ML-DFT-r2SCAN gives a-Al0.5Ba0.24Hf0.18La0.08O0.963N0.338 (remark: a learned potential made the glass) a DC dielectric constant of 13.6.